According to ML-r2SCAN, a neutral missing O atom (VO) in Na2ScNb6AsO20 [No. 88] (O-rich) has a formation energy E_f of 1.99 eV. According to ML-r2SCAN, a neutral missing O atom (VO) in MgCdSn2O6 [No. 146] (O-rich) has a formation energy E_f of 4.17 eV. According to ML-r2SCAN, a neutral missing Pd atom (VPd) in BaPdIn [No. 62] (Pd-rich) has a formation energy E_f of 1.36 eV. At the ML-r2SCAN+rVV10 level, a neutral missing Se atom (VSe) in HgBe4Se5 [No. 119] (Se-rich) shows a formation energy E_f of 1.84 eV. According to ML-r2SCAN, a neutral missing Zn atom (VZn) in Ca2Zn16Al [No. 160] (Zn-rich) has a formation energy E_f of 0.54 eV. According to ML-r2SCAN, a neutral missing Zn atom (VZn) in RaZn3(BO3)2F2 [No. 147] (Zn-rich) has a formation energy E_f of 6.26 eV. According to ML-r2SCAN+rVV10, a neutral Ga vacancy in LaV6Ga3Mo2N2 [Cmmm] (Ga-rich) has a formation energy E_f of 3.06 eV. At the ML-r2SCAN level, a neutral Hg vacancy in HgPd2Bi4 [Fd-3m] (Hg-rich) shows a formation energy E_f of 0.59 eV. At the ML-r2SCAN+rVV10 level, a neutral S vacancy in Rb2SnSe2S [C2/m] (S-rich) shows a formation energy E_f of 1.80 eV. According to ML-r2SCAN, a neutral missing O atom (VO) in LaAlO3 [No. 62] (O-rich) has a formation energy E_f of 6.84 eV. According to ML-r2SCAN, a neutral O vacancy in Rb2PbZr3O8 [R3m] (O-rich) has a formation energy E_f of 5.69 eV. At the ML-r2SCAN level, a neutral missing Sc atom (VSc) in Sc3Hf11C13 [No. 160] (Sc-rich) shows a formation energy E_f of 5.91 eV. At the ML-r2SCAN level, a neutral missing Co atom (VCo) in TaCo [No. 87] (Co-rich) shows a formation energy E_f of 2.15 eV. According to ML-r2SCAN, a neutral missing Co atom (VCo) in ZrCo [No. 221] (Co-rich) has a formation energy E_f of 1.56 eV. According to ML-r2SCAN, a neutral O vacancy in Sr9Ca3Y4N4O12 [I-42m] (O-rich) has a formation energy E_f of 6.84 eV. According to ML-r2SCAN+rVV10, a neutral missing Rh atom (VRh) in LiRhSeS [No. 9] (Rh-rich) has a formation energy E_f of 2.79 eV. At the ML-r2SCAN+U level, a neutral missing Ni atom (VNi) in double perovskite Sr2NiIrO6 [No. 14] (Ni-rich) shows a formation energy E_f of 3.92 eV. At the ML-r2SCAN level, a neutral missing S atom (VS) in Ta2CTeS [No. 156] (S-rich) shows a formation energy E_f of 3.42 eV. At the ML-r2SCAN+rVV10 level, a neutral missing S atom (VS) in Au2SnS3 [No. 36] (S-rich) shows a formation energy E_f of 1.23 eV. At the ML-r2SCAN+rVV10 level, a neutral missing Se atom (VSe) in CsY2AuSe4 [No. 100] (Se-rich) shows a formation energy E_f of 2.35 eV. At the ML-r2SCAN level, a neutral Zn vacancy in Ni8ZnSi7 [P-1] (Zn-rich) shows a formation energy E_f of 1.20 eV. At the ML-r2SCAN level, a neutral O vacancy in InPO3 [R3c] (O-rich) shows a formation energy E_f of 4.21 eV. At the ML-r2SCAN level, a neutral missing N atom (VN) in SiC2N3 [No. 174] (N-rich) shows a formation energy E_f of 2.62 eV. According to ML-r2SCAN, a neutral Se vacancy in Ca15PoSe14 [Immm] (Se-rich) has a formation energy E_f of 5.11 eV. According to ML-r2SCAN, a neutral Nb vacancy in IrNb [P6/mmm] (Nb-rich) has a formation energy E_f of 2.62 eV. At the ML-HSE06 level, a neutral O vacancy in C17H14O6 [P-1] (O-rich) shows a formation energy E_f of 2.14 eV. According to ML-r2SCAN+U, a neutral missing O atom (VO) in Sn9O17 [No. 119] (O-rich) has a formation energy E_f of 2.94 eV. According to ML-r2SCAN+rVV10, a neutral missing O atom (VO) in C18H15Cl6NO5 [No. 1] (O-rich) has a formation energy E_f of 1.57 eV. According to ML-r2SCAN, a neutral missing Pu atom (VPu) in Cs4PuSe4(SeH)3·2H2O [No. 2] (Pu-rich) has a formation energy E_f of 7.61 eV. At the ML-r2SCAN level, a neutral missing N atom (VN) in Ti3N4 [No. 227] (N-rich) shows a formation energy E_f of 1.41 eV. At the ML-r2SCAN+rVV10 level, a neutral missing Sr atom (VSr) in Sr4Sb2Se [No. 87] (Sr-rich) shows a formation energy E_f of 3.49 eV. At the ML-r2SCAN level, a neutral Zn vacancy in ZrCu3Zn [Cm] (Zn-rich) shows a formation energy E_f of 1.60 eV.